Estimates for ideal, clean interfaces

[ML-r2SCAN+rVV10] TiAlN2(001) (P4/mmm) [rock salt (100)]/NaF(100) (Fm-3m) junction (remark: this method failed a lab check: work of separation): work of separation = 0.6 J/m²
[ML-r2SCAN+rVV10] Dy(0001) (P63/mmc)/LuNiSb(110) (F-43m) junction (remark: this method failed a lab check: work of separation): work of separation = 2.3 J/m²
[ML-r2SCAN+rVV10] Fm-3m Co2FeAl(111) on P63/mmc TiSe(10-10): work of separation = 3 J/m²
[ML-r2SCAN+rVV10] ScPO4(110) (I41/amd)/Fe2O3(01-12) (R-3c) junction: work of separation = 0.4 J/m²